A fitted model's guesses

rhombohedral BaSrNiRh (space group R3m, no. 160) by ML-r²SCAN+rVV10 => plasma energy 2.36 eV
Sr2Ga9Ni2Au8 (space group P4/nmm) by ML-r2SCAN => plasma energy 5.00 eV
ZrTi2IrSe (space group P63/mmc) by ML-r2SCAN => plasma energy 3.21 eV
orthorhombic Ta₂In₃ (space group Amm2, no. 38) by ML-r2SCAN => plasma energy 3.02 eV
orthorhombic YNZn (space group Cmcm, no. 63) by ML-r2SCAN => plasma energy 3.74 eV
HfTiIr (space group I4mm) by ML-r2SCAN => plasma energy 3.94 eV
trigonal Ba₂P (space group P3̄m1, no. 164) by ML-r²SCAN+rVV10 => plasma energy 1.63 eV
orthorhombic In₃Cu₂Si₃ (space group Cmcm, no. 63) by ML-r2SCAN => plasma energy 5.02 eV
monoclinic Pt₈Ga₂Sb (space group C2/m, no. 12) by ML-r2SCAN => plasma energy 3.85 eV
cubic TiYb₂Ni (space group F4̄3m, no. 216) by ML-r2SCAN => plasma energy 1.78 eV
cubic Sc₃Ni₈Zn₅ (space group Pm3̄m, no. 221) by ML-r2SCAN => plasma energy 4.16 eV
tetragonal Y₂ZnSi₂ (space group P4/mbm, no. 127) by ML-r2SCAN => plasma energy 3.06 eV